trigonal Ta2C (01-11)/hexagonal Sc2O2S (0001) interface; ML-r2SCAN+rVV10 with HSE06 band edges (remark: this method failed a lab check); electron barrier: 0.73 eV
Y12Cu6Bi [Im-3]; ML-DFT-r2SCAN; plasma frequency: 1.52 eV
RbGaSe2 [I-42d], Rb vacancy migration, ion charge: 1, path: the easiest; ML-r2SCAN on a learned potential's paths; migration barrier: 0.45 eV
zirconium (Zr) [P6_3/mmc], dilute P dopant; ML-DFT-r2SCAN; heat of solution from its element: -1.48 eV
Ca2CuO2I2 [I4/mmm], interstitial O; ML-r2SCAN with HSE06 band edges (remark: further charges may be stable); transition level above valence band (+1/0): 0.24 eV
Nb3SbS6(001) surface [Amm2]; ML-r2SCAN+rVV10; surface energy: 0.33 J/m²
ZrTe2Bi [P6_3/mmc]; ML-r2SCAN+rVV10; estimated band gap: 0.00 eV
ZrC on top of Ga2AsP (110); ML-DFT-r2SCAN; interface energy: 0.39 J/m²
Fr3Na8La2Cu21S14 [P21]; ML-DFT-HSE06; estimated band gap: 1.22 eV
monoclinic V2O5 (001)/cubic CaO (100) heterojunction; ML-r2SCAN+rVV10 with HSE06 band edges; valence offset (film less substrate): -1.68 eV
Hf2Co2Os7 [Pmma]; ML-PBEsol + spin-orbit coupling; resistivity at 300 K: 74 μΩ cm
La9ThAl2N5 [P3m1]; ML-DFT-r2SCAN; energy of formation: -1.02 eV per atom
NbVTeW2Se6S4 [R3m]; ML-r2SCAN+rVV10; plasma frequency: 0.76 eV
KYSn4Te10 [P-1]; ML-r2SCAN+rVV10; energy of formation: -0.52 eV per atom
Sr2ScBr7 [P2_1/c]; ML-DFT-HSE06; estimated band gap: 4.37 eV
Cu3Au (111) in contact with In2O3 (110) (bixbyite structure); ML-r2SCAN+rVV10 (remark: this method failed a lab check); work of separation: 1.48 J/m²